Estimates for ideal, clean interfaces

## FeNi(001) (P4/mmm)/scandium monosilicide (111) (Cmcm) interface
estimated r2SCAN+rVV10 results
separation work: 3.12 J/m2

## Pm-3n W(111) on Fm-3m Pt(111)
estimated r2SCAN+rVV10 results
separation work: 6.24 J/m2

## NdZn(111) (Pm-3m)/CoGa₃(001) (P4₂/mnm) interface
estimated r2SCAN+rVV10 results
separation work: 2.75 J/m2

## hafnium(0001) (P6₃/mmc)/hafnium carbide (100) (Fm-3m) interface
estimated r2SCAN+rVV10 results
separation work: 3.16 J/m2